Compound & Space group & Method & Electron-polaron mass m_pol [m_e] \\
\hline
GdGaO3 & P63cm & ML-DFT-r2SCAN & 0.53 \\
AgSbS3 & #12 & ML-r2SCAN+rVV10 and r2SCAN & 0.46 \\